Compound  Theory  Result
Fm-3m BaF2(111) on Fd-3m La2Hf2O7(110)  ML-r2SCAN+rVV10 with HSE06 band edges  band offset VBM(BaF₂) − VBM(La₂Hf₂O₇) -2.64 eV
I4/mmm Ba2SnO4(001) on I-42d ZnCN2(100)  ML-r2SCAN+rVV10 with HSE06 band edges  band offset VBM(Ba₂SnO₄) − VBM(ZnCN₂) 0.16 eV
monoclinic Lu₂WO₆ (001) on a cubic CaO (100) substrate  ML-r2SCAN+rVV10 with HSE06 band edges  band offset VBM(Lu₂WO₆) − VBM(CaO) -0.73 eV
cubic CeO₂ (110) on a cubic ScPtSb (100) substrate  ML-r2SCAN+rVV10 with HSE06 band edges  band offset VBM(CeO₂) − VBM(ScPtSb) -3.07 eV
orthorhombic Al₂TiO₅ (010) on a cubic GaAs (100) substrate, coincidence cell 2  ML-r2SCAN+rVV10 with HSE06 band edges  band offset VBM(Al₂TiO₅) − VBM(GaAs) -3.96 eV
Fm-3m KBr(100) on P21/c Ca3WO6(10-1)  ML-r2SCAN+rVV10 with HSE06 band edges  band offset VBM(KBr) − VBM(Ca₃WO₆) -0.35 eV
tetragonal ZnGeP₂ (110) on a rock-salt MgO (100) substrate  ML-r2SCAN+rVV10 with HSE06 band edges  band offset VBM(ZnGeP₂) − VBM(MgO) 1.13 eV
β-TeO₃ (0001) on a cubic SrTiO₃ (100) substrate, coincidence cell 3  ML-r2SCAN+rVV10 with HSE06 band edges  band offset VBM(TeO₃) − VBM(SrTiO₃) -1.51 eV